Surrogate-model predictions for materials that may not exist:

MgSe [No. 136]
functional: ML-r2SCAN+rVV10 and r2SCAN
electron-polaron mass m_pol: 0.263 m₀

ScIrS3 [No. 148]
functional: ML-r2SCAN+rVV10 and r2SCAN
electron-polaron mass m_pol: 0.96 m₀

SrPt3O6 [No. 65]
functional: ML-DFT-r2SCAN
electron-polaron mass m_pol: 2.52 m₀

SrBaBeF6 [No. 163]
functional: ML-DFT-r2SCAN
electron-polaron mass m_pol: 2.12 m₀

MgZnS2 [Pmc21]
functional: ML-r2SCAN+rVV10 and r2SCAN
electron-polaron mass m_pol: 0.278 m₀

SiAg2TeS2 [No. 9]
functional: ML-DFT-r2SCAN
electron-polaron mass m_pol: 0.253 m₀

Rb6Mg2Te3Se2S12 [No. 33]
functional: ML-DFT-r2SCAN
electron-polaron mass m_pol: 2.34 m₀

MgAlBO4 [No. 5]
functional: ML-DFT-r2SCAN
electron-polaron mass m_pol: 0.70 m₀

Sr3MgTiWO9 [No. 186]
functional: ML-DFT-r2SCAN
electron-polaron mass m_pol: 3.67 m₀

AgZnGaS3 [No. 8]
functional: ML-r2SCAN+rVV10 and r2SCAN
electron-polaron mass m_pol: 0.205 m₀

Sr3CaO4 [Pm-3m]
functional: ML-DFT-r2SCAN
electron-polaron mass m_pol: 1.07 m₀

GePN3 [No. 4]
functional: ML-DFT-r2SCAN
electron-polaron mass m_pol: 0.62 m₀

SrAlF5 [No. 25]
functional: ML-DFT-r2SCAN
electron-polaron mass m_pol: 1.70 m₀

AgBSe2 [No. 122]
functional: ML-DFT-r2SCAN
electron-polaron mass m_pol: 0.269 m₀

Tm2O2(CN2) [P-3m1]
functional: ML-DFT-r2SCAN
electron-polaron mass m_pol: 0.98 m₀

SrCa(CO3)2 [P321]
functional: ML-DFT-r2SCAN
electron-polaron mass m_pol: 3.24 m₀

ordered Zn0.5Cd0.5S [No. 31]
functional: ML-DFT-r2SCAN
electron-polaron mass m_pol: 0.198 m₀

Cs2K2Mg3CdF12 [R-3m]
functional: ML-DFT-r2SCAN
electron-polaron mass m_pol: 1.91 m₀

MgGaSbO5 [No. 15]
functional: ML-DFT-r2SCAN
electron-polaron mass m_pol: 0.45 m₀

CaBeS2 [Cm]
functional: ML-DFT-r2SCAN
electron-polaron mass m_pol: 0.89 m₀

K2RbNd3Sn3S12 [No. 2]
functional: ML-r2SCAN+rVV10 and r2SCAN
electron-polaron mass m_pol: 1.59 m₀

C6H8BrN3O2 [No. 14]
functional: ML-DFT-r2SCAN
electron-polaron mass m_pol: 7.8 m₀

Sr3TeO6 [No. 148]
functional: ML-DFT-r2SCAN
electron-polaron mass m_pol: 0.76 m₀

YSc2Sb3S12 [No. 142]
functional: ML-r2SCAN+rVV10 and r2SCAN
electron-polaron mass m_pol: 0.75 m₀